Machine-learning estimates, not calculations

ML-r2SCAN+rVV10 run on NbAs(001) covered by IrO2(101) finished: work of separation per unit area = 4.9 J/m²
ML-r2SCAN+rVV10 run on Na2PtO2(010) covered by CoAl(110) (remark: this method failed a lab check: work of separation) finished: work of separation per unit area = 1.3 J/m²